Estimated by a model fitted to DFT

ML-predicted HSE06 gives C in place of one P atom paired with Lu on the In site in ZB InP an association energy for C_P(-1) + Lu_In(0) + h⁺ → C_P–Lu_In(0) of 0.11 eV.